In La2.71Ho0.29NbO7 the ML-estimated Poisson's ratio is 0.27 at room temperature.

In Sb2S0.04Se2.96 the ML-estimated band gap is 1.06 electron-volts at room temperature.

In Er2GaAs the ML-estimated Debye temperature is 280 kelvins at room temperature.

In AgS4Au the ML-estimated bulk modulus is 31.0 GPa at room temperature.

In IrC6 the ML-estimated Debye temperature is 470 kelvins at room temperature.

In TlIn5Se8 the ML-estimated band gap is 1.54 electron-volts at room temperature.

In Ge0.24N0.36Mg0.2Sn0.2 the ML-estimated Debye temperature is 383 kelvins at room temperature.

In CaLuAlO4 the ML-estimated band gap is 5.77 electron-volts at room temperature.

In GdLaO3 the ML-estimated band gap is 6.10 electron-volts at room temperature.

In ZrAu3 the ML-estimated formation enthalpy is -0.53 eV/atom at room temperature.

In Hf(TeO4)2 the ML-estimated highest phonon frequency is 862 cm⁻¹ at room temperature.

In Zn1.9Sn0.1O2 the ML-estimated electron affinity E_A is 3.44 eV at room temperature.